Estimates for ideal, clean interfaces

According to surrogate r2SCAN+rVV10, cubic Cu3NbSe4(100) on tetragonal ZnGeAs2(100) has a W_sep of 0.7 J m⁻².